Estimated by a model fitted to DFT

1. LaCu2 (10-11) on top of K (110): ML-r²SCAN+rVV10 ideal work of separation (W_sep) 0.69 J/m^2